LaCeCuO$_{4}$ (P3m1)
functional: ML-r²SCAN+U+rVV10
zero point energy: 50.1 meV/atom

Ga$_{6}$NiSe$_{12}$ (P$\bar{1}$)
functional: ML-r²SCAN+rVV10
permittivity at 633 nm (ε2): 4.3

NaHg$_{5}$Cl$_{11}$ (C2/m)
functional: ML-r²SCAN+rVV10 shifted to the HSE06 gap
refractive index at 589 nm: 1.96

I4/mcm Ta$_{5}$Si$_{3}$(101) covered by I4/mmm In(101)
functional: ML-r²SCAN+rVV10
shortest distance across: 2.76 Å